amorphous Si57La26S17 oxide was studied in ML-r2SCAN meta-GGA (remark: a learned potential made the glass), where its dielectric constant κ (static) equals 8.
Mg10Ga2B3O15F5 in P3 was studied in ML-r2SCAN meta-GGA, where its electron effective mass m* equals 0.5 m_e.
Within ML-r2SCAN+rVV10, Sb and Al on each other's sites in AlSn4Sb5 in R3m (charge: 0) is found to have a formation energy of a close antisite pair of 0.9 eV.
Pb3Zn3V2SeO14 in P321 was studied in ML-r2SCAN+rVV10, where its estimated bandgap equals 3.2 eV.
Cl on the O site in Li7NbO6 in R3 was studied in ML-DD-RSH-CAM (remark: further charges may be stable), where its (1+/0) CTL above the VBM equals 5.7 eV.
Within ML-r2SCAN meta-GGA, RbSn3As3 in Pnma (temperature: 300) is found to have a lattice contribution to the thermal conductivity at room temperature (directional average, single isotope per element, r2SCAN + BTE) of 1.4 W/(m·K).
Within ML-r2SCAN with HSE06 band edges, Y2C on SiGe(001) (remark: this method failed a lab check) is found to have a Schottky barrier Φ_n of 0.3 eV.
The interchange of one Ge atom and one P atom in Ca2GeP2 in P21/c (charge: 0) was studied in ML-r2SCAN meta-GGA, where its formation energy of a close antisite pair equals 1.4 eV.
Within ML-r2SCAN+rVV10, amorphous Si86Ta14 oxide (remark: a learned potential made the glass) is found to have a formation energy per atom of -3.0 eV/atom.
amorphous Ge51S28Te21 was studied in ML-r2SCAN with HSE06's shift (remark: a learned potential made the glass; this method failed a lab check), where its estimated optical band gap (Tauc) equals 0.6 eV.
Within ML-r2SCAN meta-GGA, amorphous Y21.3Si12Mg5.4O61.3 (remark: a learned potential made the glass) is found to have a formation energy per atom of -3.4 eV/atom.
Within ML-r2SCAN+rVV10, V6CoP2 in P-62m is found to have a bulk modulus of 211 GPa.